Estimated by a model fitted to DFT

TiRe (100) grown on Mg2Ge (110) | ML-r²SCAN+rVV10 (remark: this method failed a lab check: work of separation) | work of separation: 2.7 J/m²
Ta (100) grown on PbS (100) | ML-r²SCAN+rVV10 (remark: this method failed a lab check: work of separation) | work of separation: 2.9 J/m²